Properties predicted by machine learning for possibly hypothetical materials.

Task: estimate the ML-r2SCAN meta-GGA result for Zr4VRu5 (space group P4/mmm).
Answer: Fermi-level DOS including spin-orbit effects 0.413 per eV per atom

Q: What does ML-r²SCAN+rVV10 give for the C-terminated ditungsten carbide (110) (ζ-Fe2N type)/beryllium(0001) interface (remark: this method failed a lab check)?
A: The adhesion work (no more than twice the surface energy of the metal) is 2.84 J/m2.

Task: estimate the ML-r²SCAN shifted to the HSE06 gap result for BaGdGe4N7 (space group P63mc).
Answer: maximum theoretical PV efficiency for a 0.5-micrometer-thick absorber (direct absorption only) 2.6 %

Q: What does ML-r2SCAN meta-GGA give for trigonal Al8Zr3La (space group P3m1, trigonal)?
A: The ρ0 × λ is 28.3 ×10⁻¹⁶ Ω m².

Q: What does ML-r2SCAN meta-GGA give for monoclinic Y4GeSbTe2 (space group P2/m, monoclinic)?
A: The maximum plasma frequency is 3.62 eV.

Task: estimate the ML-r²SCAN+rVV10 result for rhombohedral CrZn3O8 (space group R-3m, rhombohedral).
Answer: Debye temp. 435 K

Task: estimate the ML-r²SCAN+rVV10 result for trigonal Bi4Ca4Rb4Br3Cl21 (space group P-31c, trigonal).
Answer: estimated Eg^dir 3.92 eV

Q: What does ML-r2SCAN meta-GGA give for rhombohedral Ga5Rh4Cr (space group R32, rhombohedral)?
A: The reflectance at 450 nm is 47.2 %.

Q: What does ML-r2SCAN meta-GGA give for orthorhombic GaPd3Sr2 (space group Cmcm, orthorhombic)?
A: The N(EF) is 0.437 per eV per atom.

Task: estimate the ML-r²SCAN+rVV10 result for orthorhombic AlOCl (space group Pmmn, orthorhombic) (at 300 kelvin).
Answer: phononic part of the thermal conductivity 22.4 W m⁻¹ K⁻¹

Q: What does ML-r2SCAN meta-GGA give for Ba2Ni5Zn12 (space group R-3m)?
A: The unscreened free-carrier plasma energy ħω_p is 3.25 eV.

Q: What does ML-r2SCAN meta-GGA give for monoclinic Bi12TiSe2N6F5 (space group Pm, monoclinic)?
A: The bulk-to-shear modulus ratio is 2.25.

Task: estimate the ML-r2SCAN meta-GGA result for rhombohedral MoNi5Ga3La2 (space group R3m, rhombohedral).
Answer: ε″ (interband, 0.5 eV) 73

Task: estimate the ML-r2SCAN meta-GGA result for La2Ir4Ge3P (space group P-4m2).
Answer: Fermi-level DOS including spin-orbit effects 0.385 per eV per atom

Q: What does ML-r²SCAN+rVV10 and r²SCAN give for monoclinic In2CaS4 (space group P21/m, monoclinic)?
A: The IR intensity summed over all modes is 3045 km/mol.

Task: estimate the ML-r²SCAN+rVV10 result for monoclinic La6Sb2PdSe3 (space group C2/m, monoclinic).
Answer: ρ0 × λ 38.6 ×10⁻¹⁶ Ω m²

Task: estimate the ML-r²SCAN+U result for Co2OF5 (space group P1) (at 300 K).
Answer: median speed of heat-carrying phonons 2.88 km s⁻¹

Task: estimate the ML-r2SCAN meta-GGA result for triclinic Cd3BeGd2Tb6Ge8 (space group P1, triclinic).
Answer: real dielectric function ε1(633 nm) 8.3

Task: estimate the ML-HSE06 hybrid DFT result for cubic Ti2CaSrO6 (space group Fm-3m, cubic).
Answer: estimated Eg^dir 3.46 eV

Task: estimate the ML-r2SCAN meta-GGA result for tetragonal Al3RuNi2 (space group P4/mmm, tetragonal).
Answer: shear wave velocity 4.03 km s⁻¹

Q: What does ML-r²SCAN+U+rVV10 shifted to the HSE06 gap give for triclinic V6MgO5F19 (space group P1, triclinic)?
A: The direct absorption onset at α = 10 μm⁻¹ is 4.05 eV.

Task: estimate the ML-r2SCAN meta-GGA result for monoclinic Bi2Ag8Pr (space group C2/m, monoclinic).
Answer: reflectance at 450 nm 59.3 %

Q: What does ML-r2SCAN meta-GGA give for SrRhAgSn (space group P4/nmm)?
A: The ρλ figure of merit along the worst transport axis is 27.4 ×10⁻¹⁶ Ω m².

Q: What does ML-r2SCAN meta-GGA give for rhombohedral Pb2HIO6 (space group R3, rhombohedral)?
A: The estimated Eg^dir is 3.30 eV.